Surrogate-model predictions

According to surrogate r²SCAN+rVV10, F-43m ScPtSb(110) on F-43m BeSe(110) has an ideal work of separation of 0.7 J/m².
According to surrogate r²SCAN+rVV10, NaCl-type NdN (100) with a rhombohedral Sb₂Te₃ (0001) overlayer has an ideal work of separation of 0.69 J/m².
At the surrogate r²SCAN+rVV10 level, TiAl (101) on a HfC (110) substrate (remark: this method has passed no lab check, and failed one on pairs that react) shows an ideal work of separation of 4.99 J/m².
At the surrogate r²SCAN+rVV10 level, orthorhombic ScSi (010) with a CrB-type NiB (010) overlayer shows an ideal work of separation of 2.52 J/m².